crystal; functional; remark; result
Sn0.09375Si0.90625/Zn0.8125Cd0.0625Mg0.125Se heterostructure on a (110) Ge substrate; ML-HSE06 with spin–orbit coupling; this method failed a lab check; valence band offset ΔE_v (positive if lower in Zn0.8125Cd0.0625Mg0.125Se) 1.16 eV
Al0.0625Ga0.9375As/Si0.875Ge0.125 on GaAs(001); ML-HSE06 with spin–orbit coupling; this method failed a lab check; valence band offset ΔE_v (positive if lower in Si0.875Ge0.125) -0.02 eV
InSb0.375P0.625/Ga0.0625Al0.9375Sb heterostructure on a (110) GaSb substrate; ML-HSE06 with spin–orbit coupling; this method failed a lab check; valence band offset ΔE_v (positive if lower in Al0.9375Ga0.0625Sb) -0.07 eV
In0.1875Al0.625Ga0.1875As/In0.0625Ga0.9375P0.6875Sb0.3125 heterostructure on a (001) GaAs substrate; ML-HSE06 with spin–orbit coupling; this method failed a lab check; valence band offset ΔE_v (positive if lower in In0.0625Ga0.9375P0.6875Sb0.3125) -0.48 eV
AlP/Al0.6875Ga0.3125As0.4375Sb0.5625 heterostructure on a (001) InP substrate; ML-HSE06 with spin–orbit coupling; this method failed a lab check; valence band offset ΔE_v (positive if lower in Al0.6875Ga0.3125As0.4375Sb0.5625) -0.83 eV
In0.5625Al0.1875Ga0.25As/In0.3125Al0.5Ga0.1875As heterostructure on a (001) In0.25Ga0.75As substrate; ML-HSE06 with spin–orbit coupling; this method failed a lab check; valence band offset ΔE_v (positive if lower in In0.3125Al0.5Ga0.1875As) 0.24 eV
Ga0.375In0.625As/Mg0.375Hg0.625Se heterostructure on a (001) InP substrate; ML-HSE06 with spin–orbit coupling; this method failed a lab check; valence band offset ΔE_v (positive if lower in Hg0.625Mg0.375Se) 0.54 eV
Al0.125Ga0.875As0.8125P0.1875/ZnS0.5625Se0.1875Te0.25 on In0.125Ga0.875As(001); ML-HSE06 with spin–orbit coupling; this method failed a lab check; valence band offset ΔE_v (positive if lower in ZnS0.5625Se0.1875Te0.25) 0.56 eV
In0.125Al0.375Ga0.5N/Al0.9375In0.0625N heterostructure on a (0001) GaN substrate; ML-HSE06 with spin–orbit coupling; this method failed a lab check; valence band offset ΔE_v (positive if lower in In0.0625Al0.9375N) 0.42 eV
In0.625Ga0.375As0.5625P0.4375/Al0.1875In0.8125As heterostructure on a (001) InP substrate; ML-HSE06 with spin–orbit coupling; this method failed a lab check; valence band offset ΔE_v (positive if lower in In0.8125Al0.1875As) -0.13 eV
GaAs/In0.3125Al0.6875As0.4375P0.5625 heterostructure on a (001) InAs substrate; ML-HSE06 with spin–orbit coupling; this method failed a lab check; valence band offset ΔE_v (positive if lower in In0.3125Al0.6875As0.4375P0.5625) 0.55 eV
InAs/In0.875Al0.125P on InAs(001); ML-HSE06 with spin–orbit coupling; this method failed a lab check; valence band offset ΔE_v (positive if lower in In0.875Al0.125P) 0.26 eV
MgTe0.5S0.5/InSb0.3125P0.6875 heterostructure on a (110) AlAs substrate; ML-HSE06 with spin–orbit coupling; this method failed a lab check; valence band offset ΔE_v (positive if lower in InP0.6875Sb0.3125) -1.29 eV
AlSb0.4375As0.5625/In0.5625Ga0.4375As0.75P0.25 heterostructure on a (001) InP substrate; ML-HSE06 with spin–orbit coupling; this method failed a lab check; valence band offset ΔE_v (positive if lower in In0.5625Ga0.4375As0.75P0.25) 0.00 eV
Al0.6875Ga0.3125As0.125P0.875/GaAs heterostructure on a (001) GaAs0.625P0.375 substrate; ML-HSE06 with spin–orbit coupling; this method failed a lab check; valence band offset ΔE_v (positive if lower in GaAs) -0.83 eV
Cd0.3125Mg0.6875S/Al0.6875Ga0.3125As0.6875P0.3125 on GaAs(001); ML-HSE06 with spin–orbit coupling; this method failed a lab check; valence band offset ΔE_v (positive if lower in Al0.6875Ga0.3125As0.6875P0.3125) -1.77 eV